| Crystal | Symmetry | Method | Remark | Transport spin polarisation [%] |
|---|---|---|---|---|
| trigonal SrPdNi3 | P3m1, No. 156 | ML-r2SCAN+rVV10 | - | 38 |
| trigonal Cu7Ru24Rh | P-3, No. 147 | ML-DFT (r2SCAN) | - | 2 |
| tetragonal Zr2MnRh9 | P4/mmm, No. 123 | ML-DFT (r2SCAN) | - | -5 |
| monoclinic Tb2Ga4Fe3SiIr2 | C2/c, No. 15 | ML-DFT (r2SCAN) | 4f moments left out | 30 |
| Cr3CoNi3S | P4/mmm | ML-DFT (r2SCAN) | - | 8 |
| cubic TaCo4Au | F-43m, No. 216 | ML-DFT (r2SCAN) | - | 17 |
| cubic VCo2Cu | Fm-3m, No. 225 | ML-DFT (r2SCAN) | - | 19 |
| monoclinic Si2Ni2Rh | C2/m, No. 12 | ML-DFT (r2SCAN) | - | 21 |